Values estimated by a neural network (not first-principles results):

[ML-r2SCAN+rVV10] amorphous Hf48Al23Sr18Fe11 oxide (remark: a learned potential made the glass): formation energy = -3.42 eV/atom
[ML-r2SCAN+rVV10] amorphous Bi–As–Te–Se (15 at.% Bi, 7 at.% As, 17 at.% Te and 61 at.% Se) (remark: a learned potential made the glass): formation energy = -0.04 eV/atom
[ML-r2SCAN+rVV10] amorphous Al90Hf7Zr3 oxide (remark: a learned potential made the glass): formation energy = -3.29 eV/atom
[ML-r2SCAN+rVV10] amorphous BaSnOx (Ba:Sn = 51:49) (remark: a learned potential made the glass): formation energy = -2.34 eV/atom
[ML-r2SCAN+rVV10] amorphous Si-Al-O-N (cation ratio Si:Al = 95:5, N/(N+O) = 0.67) (remark: a learned potential made the glass): formation energy = -1.61 eV/atom
[ML-r2SCAN+rVV10] amorphous HfZrNbOx (Hf:Zr:Nb = 71:18:11) (remark: a learned potential made the glass): formation energy = -3.61 eV/atom
[ML-r2SCAN+rVV10] amorphous Al-La-B-O-N (cation ratio Al:La:B = 79:12:9, N/(N+O) = 0.1) (remark: a learned potential made the glass): formation energy = -3.03 eV/atom
[ML-r2SCAN+rVV10] amorphous Sb73Zr27 oxynitride with 21% N (remark: a learned potential made the glass): formation energy = -1.86 eV/atom
[ML-r2SCAN+rVV10] amorphous Fe–W–H (61 at.% Fe, 25 at.% W and 14 at.% H, mass density 2.149 g cm⁻³) (remark: a learned potential made the glass): formation energy = 0.37 eV/atom
[ML-r2SCAN+rVV10] amorphous Sb–Te–S (19 at.% Sb, 41 at.% Te and 40 at.% S) (remark: a learned potential made the glass): formation energy = -0.01 eV/atom
[ML-r2SCAN+rVV10] amorphous WZrAlNbOx (W:Zr:Al:Nb = 44:25:17:14) (remark: a learned potential made the glass): formation energy = -2.74 eV/atom
[ML-r2SCAN+rVV10] amorphous LaSiBOx (La:Si:B = 55:37:8) (remark: a learned potential made the glass): formation energy = -3.45 eV/atom
[ML-r²SCAN] amorphous Y–Co–B–C (15 at.% Y, 12 at.% Co, 6 at.% B and 67 at.% C) (remark: a learned potential made the glass): formation energy = -0.05 eV/atom
[ML-r2SCAN+rVV10] amorphous TaWOx (Ta:W = 54:46) (remark: a learned potential made the glass): formation energy = -2.62 eV/atom
[ML-r2SCAN+rVV10] amorphous Si–As–Se (27 at.% Si, 12 at.% As and 61 at.% Se) (remark: a learned potential made the glass): formation energy = -0.31 eV/atom
[ML-r2SCAN+rVV10] amorphous Sn50Zr32Hf11In7 oxide (remark: a learned potential made the glass): formation energy = -2.58 eV/atom
[ML-r2SCAN+rVV10] amorphous TiLiOx (Ti:Li = 65:35) (remark: a learned potential made the glass): formation energy = -3.11 eV/atom
[ML-r²SCAN] amorphous Ta–Bi–W–B (70 at.% Ta, 15 at.% Bi, 3 at.% W and 12 at.% B) (remark: a learned potential made the glass): formation energy = 0.13 eV/atom
[ML-r²SCAN] amorphous Mo66La34 (remark: a learned potential made the glass): formation energy = 0.30 eV/atom
[ML-r2SCAN+rVV10] amorphous Pb66Nb30Al4 oxide (remark: a learned potential made the glass): formation energy = -2.04 eV/atom
[ML-r2SCAN+rVV10] amorphous NbAlSiScOx (Nb:Al:Si:Sc = 37:37:15:11) (remark: a learned potential made the glass): formation energy = -3.08 eV/atom
[ML-r2SCAN+rVV10] amorphous Ge–Te–Se (16 at.% Ge, 50 at.% Te and 34 at.% Se) (remark: a learned potential made the glass): formation energy = -0.01 eV/atom
[ML-r2SCAN+rVV10] amorphous Ta–Ga–Se–S (25 at.% Ta, 12 at.% Ga, 60 at.% Se and 3 at.% S) (remark: a learned potential made the glass): formation energy = -0.80 eV/atom
[ML-r2SCAN+rVV10] amorphous aluminum magnesium oxide (Mg/(Al+Mg) = 0.07) (remark: a learned potential made the glass): formation energy = -3.21 eV/atom
[ML-r2SCAN+rVV10] amorphous Ge–Se–S (24 at.% Ge, 48 at.% Se and 28 at.% S) (remark: a learned potential made the glass): formation energy = -0.15 eV/atom
[ML-r2SCAN+rVV10] amorphous Ni97Si3 oxide (remark: a learned potential made the glass): formation energy = -1.36 eV/atom
[ML-r²SCAN] amorphous Co–Ta–B (61 at.% Co, 31 at.% Ta and 8 at.% B) (remark: a learned potential made the glass): formation energy = -0.01 eV/atom
[ML-r²SCAN] amorphous Co–W–Zr (66 at.% Co, 24 at.% W and 10 at.% Zr) (remark: a learned potential made the glass): formation energy = 0.17 eV/atom
[ML-r2SCAN+rVV10] amorphous B:H (22 at.% H, mass density 2.414 g cm⁻³) (remark: a learned potential made the glass): formation energy = 0.21 eV/atom
[ML-r2SCAN+rVV10] amorphous ScWOx (Sc:W = 56:44) (remark: a learned potential made the glass): formation energy = -2.98 eV/atom
[ML-r²SCAN] amorphous Ge50Zr33B17 (remark: a learned potential made the glass): formation energy = -0.27 eV/atom
[ML-r2SCAN+rVV10] amorphous NbSnSrOx (Nb:Sn:Sr = 38:33:29) (remark: a learned potential made the glass): formation energy = -2.65 eV/atom